Estimates, from a fitted model

Table. ML-estimated index of refraction.
Sr2SnGeN4 | 2.33
KCa₄AlSi₄O₁₄ | 1.62
RbNa₃ScNiCl₉ | 1.64
KLi1.25Na0.75O3H3 (P21/m) | 1.50
LuZr₂F₁₁ | 1.49
Yb₆CdS₁₀ | 2.44
K₂Hg₂S₃O₁₂ | 1.66
K₂ZnH₈W₂O₁₂ | 1.67
KNaCrO4 | 1.75
CsBr₀.₇₅Cl₀.₂₅ | 1.68
NdNaSi₂O₆ (C2/c, #15) | 1.69
Na₂.₂K₀.₈MnPCO₇ | 1.56
NiNCl₃F₄ | 1.63
Na₂MoSO₆ | 1.68
Li₈TeWO₉ | 1.96
Li₂PtCl₆ | 1.93
Ce₀.₅₄Sm₀.₄₆O₁.₇₅ | 2.26
Cr₂MgPb₃H₁₂O₁₃ | 1.93
K₃CsFeCl₆ | 1.58
RbY(NH₂)₄ | 1.65
NiClF | 1.78
K₃Na₃Ga₂F₁₂ | 1.37
Pr₃Er₃Sn₂Te₃O₂₀ | 2.00
BaHfGe3O9 | 1.73